Surrogate-model predictions

- wurtzite ZnO, interstitial Cu atom and interstitial N side by side: surrogate HSE06 binding energy of the +1 complex 0.87 eV